Properties predicted by machine learning for materials that may not exist (not first-principles results):

Ag₂Au₄Sn₃ (1̄21) surface (P1̄) / ML-DFT-r2SCAN / γ_surf: 0.6 J/m2
Sr2Ca6PtCu (Fm-3m) / ML-DFT-r2SCAN / incompressibility: 24 GPa